Estimates for ideal, clean interfaces

At the surrogate r2SCAN+rVV10 level, monoclinic Sc2Si2O7(110)/half-Heusler LiAlSi(110) shows an ideal work of separation (W_sep) of 0.8 J/m2.

At the surrogate r2SCAN+rVV10 level, tetragonal MnIr(112)/rhombohedral SrCN2(01-12) (remark: this method failed a lab check: work of separation) shows an ideal work of separation (W_sep) of 1.5 J/m2.

According to surrogate r2SCAN+rVV10, Fm-3m Ir2P(110) on R-3m Bi(0001) has an ideal work of separation (W_sep) of 1.4 J/m2.

At the surrogate r2SCAN+rVV10 level, tetragonal YSi2(001)/tetragonal K2UO4(001) (remark: this method failed a lab check: work of separation) shows an ideal work of separation (W_sep) of 0.4 J/m2.

At the surrogate r2SCAN+rVV10 level, cementite-type Cr3C(011)/tetragonal CuAu(110) shows an ideal work of separation (W_sep) of 3.7 J/m2.

At the surrogate r2SCAN+rVV10 level, a Be(0001)/Ca-terminated CaTiO3(010) stack (remark: this method failed a lab check: a work of adhesion's change between two substrates) shows a separation work of 1.1 J/m2.

At the surrogate r2SCAN+rVV10 level, hexagonal Sr(10-11)/tetragonal Sn(110) shows an ideal work of separation (W_sep) of 1.8 J/m2.

At the surrogate r2SCAN+rVV10 level, a Ca(111)/AlPO4(10−12) stack (remark: this method failed a lab check: a work of adhesion's change between two substrates) shows a separation work of 1.7 J/m2.

According to surrogate r2SCAN+rVV10, hexagonal perovskite Ba5Ta4O15(0001)/α-Li2O(111) has an ideal work of separation (W_sep) of 0.7 J/m2.

According to surrogate r2SCAN+rVV10, trigonal TiSe2(0001)/orthorhombic CoGe2(110) has an ideal work of separation (W_sep) of 1 J/m2.

According to surrogate r2SCAN+rVV10, P63/mmc Ta2AlC(0001) on Pm-3m CoGa(110) has an ideal work of separation (W_sep) of 4.7 J/m2.

At the surrogate r2SCAN+rVV10 level, P6/mmm La10Si8O3(10-10) on Pm-3m RuAl(110) shows an ideal work of separation (W_sep) of 3 J/m2.

According to surrogate r2SCAN+rVV10, orthorhombic CuSe2(010)/rock-salt NbN(100) has an ideal work of separation (W_sep) of 1.4 J/m2.

At the surrogate r2SCAN+rVV10 level, orthorhombic Cu2SnTe3(101)/trigonal CaCd2As2(0001) (remark: this method failed a lab check: work of separation) shows an ideal work of separation (W_sep) of 0.7 J/m2.

According to surrogate r2SCAN+rVV10, monoclinic Ga2O3(100)/orthorhombic Rb2P3(111) has an ideal work of separation (W_sep) of 0.7 J/m2.

According to surrogate r2SCAN+rVV10, Fm-3m Cu(110) on Cmcm LaRh(001) has an ideal work of separation (W_sep) of 2.7 J/m2.

According to surrogate r2SCAN+rVV10, P-3m1 SrMg2Bi2(0001) on I4mm Pb2ZrTiO6(110) [perovskite (100)] has an ideal work of separation (W_sep) of 1.3 J/m2.

According to surrogate r2SCAN+rVV10, tetragonal Bi2O2Se(101)/cubic BaSnO3(110) has an ideal work of separation (W_sep) of 0.6 J/m2.

According to surrogate r2SCAN+rVV10, tetragonal CuMnAs(001)/cubic BaSnO3(100) (remark: this method failed a lab check: work of separation) has an ideal work of separation (W_sep) of 2 J/m2.

According to surrogate r2SCAN+rVV10, kesterite-type Cu2ZnSnS4(100)/orthorhombic InPO4(011) has an ideal work of separation (W_sep) of 1.1 J/m2.

At the surrogate r2SCAN+rVV10 level, Pnma ScAlO3(001) on Pca21 ZrO2(110) shows an ideal work of separation (W_sep) of 2.5 J/m2.

At the surrogate r2SCAN+rVV10 level, cubic PbTe(111)/monoclinic BiSe2(10-1) shows an ideal work of separation (W_sep) of 0.5 J/m2.

According to surrogate r2SCAN+rVV10, orthorhombic perovskite YScO3(110)/tetragonal ZnF2(101) has an ideal work of separation (W_sep) of 1.8 J/m2.

At the surrogate r2SCAN+rVV10 level, P4/mmm TiAlN2(001) [rock salt (100)] on Fd-3m Ca2Ta2O7(100) (remark: this method failed a lab check: work of separation) shows an ideal work of separation (W_sep) of 1.1 J/m2.